ML estimates for real and hypothetical materials (not first-principles results).

Q: What does ML-r2SCAN with spin–orbit coupling give for CaSeO₄ [Imma, No. 74]?
A: The spin-splitting energy ΔE (CB) is 0.0 meV.